However they are worded, all statements below give machine-learned estimates of the named method's results, not calculations or measurements. Some random noise has been added.

Result for substitutional Te on the O site immediately neighbouring Si on the Hf sublattice in Hf0.5Zr0.5O2 in hafnia's polar orthorhombic form, with Hf and Zr in alternate (001) planes, surrogate HSE06 level, binding energy (cost of moving the two defects far apart, all species neutral): about 2.3 eV.
The pair stabilization energy (energy saved by combining two neutral defects into a neutral complex) that surrogate HSE06 assigns to a defect pair in Si2N2O (Cmc21) with the Si vacancy next to a single Ga atom replacing Si is 2.5 eV.
We report the surrogate HSE06 binding energy for Fe substituting for Ce and the O monovacancy in adjacent positions in the fluorite CeO2 lattice (remark: all defects neutral) as 1.20 eV.
The entry for the As-on-W substitution as a nearest neighbour of one F atom adsorbed on the sheet in monolayer WSe2 records the surrogate HSE06 neutral-state binding energy as about 1.5 eV.
Going by surrogate HSE06, the binding energy (energy released when two neutral defects form a neutral pair) for vanadium at an interstitial site and one Ni atom in an interstitial position on neighbouring sites in HfO2 (P21/c) should be -0.56 eV.
Entry for one Bi atom in place of a host In atom next to a single Na interstitial in bixbyite In2O3: surrogate HSE06 pair binding energy (neutral charge states, negative if unbound) = 0.6 eV.
Evaluating the neutral-state binding energy for S substituting for Mo with an adsorbed Mo atom as its nearest neighbour in monolayer MoTe2 with surrogate HSE06 gives 3.1 eV.
For interstitial Al as a nearest neighbour of substitutional Se on the O site in bixbyite In2O3, the defect-pair binding energy (all species neutral, positive for attraction) at the surrogate HSE06 level of theory is 0.1 eV.
For 4H-SiC with W at an interstitial site sitting right next to the Bi_Si substitutional defect (remark: all defects neutral), the defect-pair binding energy expected from surrogate HSE06 is 0.3 eV.
With surrogate HSE06, the defect binding energy (pair and separate parts all uncharged, positive means bound) for substitutional P on the O site paired with one Mn atom in an interstitial position at nearest-neighbour distance in wurtzite ZnO is 2.3 eV.
The table lists the surrogate HSE06 binding energy (drop in energy from two distant neutral defects to one neutral pair) for a complex of interstitial Co and Te occupying one O site at nearest-neighbour separation in anatase TiO2 as -0.2 eV.
Going by surrogate HSE06, the pair binding energy (neutral charge states, negative if unbound) for substitutional Cl on the As site immediately neighbouring an extra N atom between lattice sites in AlAs (F-43m) should be 2.1 eV.
Surrogate HSE06 predicts the neutral-state binding energy for In occupying one Y site and an interstitial Fe atom side by side in Y2O3 to be about 1.0 eV.
Turning to an extra H atom between lattice sites and an extra N atom between lattice sites in adjacent positions in the CaF2 (Fm-3m) lattice, the surrogate HSE06 binding energy (neutral pair relative to its separate neutral parts, positive if bound) amounts to about 6.3 eV.
For reference, the surrogate HSE06 binding energy (cost of moving the two defects far apart, all species neutral) for the Be_Y substitutional defect and the O vacancy on neighbouring sites in Y2O3 (Ia-3) is 4.88 eV.
Applied to a complex of P occupying one N site and the Sc_i defect at nearest-neighbour separation in β-Si3N4, surrogate HSE06 gives the neutral complex binding energy as 0.7 eV.
Question: For the 1NN complex of a single Ge atom replacing Al with Ni substituting for Al in AlAs (remark: all defects neutral), what is the pairwise binding energy in surrogate HSE06? Answer: about 0.7 eV.
